Estimated by a model fitted to DFT

We ran ML-estimated HSE06 on N at a site normally held by O in the first coordination shell of substitutional P on the Al site in corundum (Al2O3) and found that its energy gain upon N_O(+1) + P_Al(+2) → N_O–P_Al(+3) is -0.22 eV. We ran surrogate HSE06 on the F interstitial and an extra Ga atom between lattice sites side by side in beta-Ga2O3 [C2/m] and found that its binding energy (positive if they attract) (between neutral defects) is 3.68 eV.